| Compound | Functional | Smallest cross-interface atomic separation [angstrom] |
|---|---|---|
| MoB$_{2}$(10-14)/PtSb(10-10) | ML-r²SCAN+rVV10 | 2.19 |